Surrogate-model predictions

compound, space group, case, method, result
monoclinic HfO2, -, complex of a Lu_Hf substitution and substitutional tin on the hafnium sublattice, surrogate HSE06, energy released by the reaction Lu_Hf(+1) + Sn_Hf(0) → Lu_Hf–Sn_Hf(+1) 0.16 eV
wurtzite GaN, -, Sn_Ga-N_i pair, surrogate HSE06, binding energy evaluated at mid-gap -0.53 eV
rutile TiO2, -, interstitial As atom in the +3 charge state, ML-estimated r2SCAN, kinetic barrier to long-range diffusion 1.41 eV
Si, Fd-3m, "Pt_Si-V_Si pair in charge state +2, diamond-cubic", ML-predicted r2SCAN, diffusion barrier 1.65 eV